Estimated by a model fitted to DFT

AlN (aluminum nitride), (As_N–Cl_N) defect complex
functional: ML-hybrid DFT (HSE06)
remark: shallow levels aren't counted
(3+/2+) level relative to the valence band maximum: 0.48 eV

monoclinic zirconium dioxide [No. 14], (Hf_Zr–Co_i) defect complex
functional: ML-hybrid DFT (HSE06)
remark: shallow levels aren't counted
(3+/2+) level relative to the valence band maximum: 1.2 eV

orthorhombic HfO2 (hafnia) [No. 29], (Cu_Hf–Si_Hf) defect complex
functional: ML-predicted hybrid DFT (HSE06)
remark: shallow levels aren't counted
(3-/5-) level relative to the valence band maximum: 5.54 eV

monoclinic HfZrO4 (HZO) [No. 7], (As_Hf–Si_Hf) defect complex, an ordered alloy
functional: ML-estimated hybrid DFT (HSE06)
remark: shallow levels aren't counted
(+/-) level relative to the valence band maximum: 3.48 eV

4H-silicon carbide, (Zr_C–H_i) defect complex
functional: ML-hybrid DFT (HSE06)
remark: shallow levels aren't counted
(0/-) level relative to the valence band maximum: 2.37 eV

rutile (titanium dioxide), (F_O–Li_Ti) defect complex
functional: surrogate hybrid DFT (HSE06)
remark: shallow levels aren't counted
(+/0) level relative to the valence band maximum: 0.34 eV

molybdenite (molybdenum disulphide) [No. 194], (Ta_Mo–Ti_Mo) defect complex
functional: ML-hybrid DFT (HSE06)
remark: shallow levels aren't counted
(2-/3-) level relative to the valence band maximum: 1.14 eV

zinc-blende ZnSe [F-43m], N on Se's site next to Ti on Zn's site
functional: estimated hybrid DFT (HSE06)
remark: shallow levels aren't counted
(0/-) level relative to the valence band maximum: 2.09 eV

HfSiO4 [I41/amd], Mo on Hf's site next to Sb on Si's site
functional: ML-hybrid DFT (HSE06)
remark: shallow levels aren't counted
(-/2-) level relative to the valence band maximum: 5.34 eV

hexagonal lanthana, (Te_O–V_O) defect complex
functional: ML-predicted hybrid DFT (HSE06)
remark: shallow levels aren't counted
(2-/4-) level relative to the valence band maximum: 5.25 eV

Ge (germanium), (In_Ge–Zn_Ge) defect complex
functional: ML-predicted hybrid DFT (HSE06)
remark: shallow levels aren't counted
(-/2-) level relative to the valence band maximum: 0.33 eV

sinoite (disilicon dinitride oxide), (Ga_O–Na_i) defect complex
functional: ML-estimated hybrid DFT (HSE06)
remark: shallow levels aren't counted
(0/-) level relative to the valence band maximum: 4.29 eV

cubic boron arsenide, (B_As–W_B) defect complex
functional: ML-hybrid DFT (HSE06)
remark: shallow levels aren't counted
(+/0) level relative to the valence band maximum: 1.14 eV

wurtzite GaN [P63mc], Cu on Ga's site next to interstitial Li
functional: ML-hybrid DFT (HSE06)
remark: shallow levels aren't counted
(0/-) level relative to the valence band maximum: 1.06 eV

α-aluminum oxide [No. 167], (C_Al–Fe_Al) defect complex
functional: ML-hybrid DFT (HSE06)
remark: shallow levels aren't counted
(3+/2+) level relative to the valence band maximum: 0.16 eV

Si (silicon), complex formed by the vacancy and a vanadium interstitial defect
functional: surrogate hybrid DFT (HSE06)
remark: shallow levels aren't counted
(+/0) level relative to the valence band maximum: 0.35 eV